Q: What does ML-r²SCAN give for copper dialuminide on a zinc oxide (101̄0) substrate?
A: The interfacial energy σ is -2.89 J/m².

Task: estimate the ML-r²SCAN result for hafnium digermanide on a gallium nitride (0001) substrate.
Answer: interfacial energy σ 0.56 J/m²

Task: estimate the ML-r²SCAN result for Pt₇Cu on a zinc telluride (001) substrate.
Answer: interfacial energy σ 0.56 J/m²

Task: estimate the ML-r²SCAN result for TiNi on AlP(001).
Answer: interfacial energy σ 0.18 J/m²

Q: What does ML-r²SCAN give for AuIn₂ on a CdZnTe₂(110) substrate?
A: The interfacial energy σ is 0.52 J/m².

Q: What does ML-r²SCAN give for ZrOs₂ on a germanium(001) substrate?
A: The interfacial energy σ is 0.59 J/m².

Q: What does ML-r²SCAN give for Pt₂Ga₃ on an AlGaN₂(0001̄) substrate?
A: The interfacial energy σ is 1.79 J/m².

Task: estimate the ML-r²SCAN result for Ti₅Te₄ on a 6H-SiC(0001̄) substrate.
Answer: interfacial energy σ 1.57 J/m²

Task: estimate the ML-r²SCAN result for YCu₂ on an AlGaN₂(0001) substrate.
Answer: interfacial energy σ 0.23 J/m²

Task: estimate the ML-r²SCAN result for HfRu on a gallium arsenide (110) substrate.
Answer: interfacial energy σ 1.04 J/m²

Q: What does ML-r²SCAN give for Re₂P on a cadmium sulfide (0001̄) substrate?
A: The interfacial energy σ is 1.33 J/m².

Task: estimate the ML-r²SCAN result for YRh on InAs(110).
Answer: interfacial energy σ -0.42 J/m²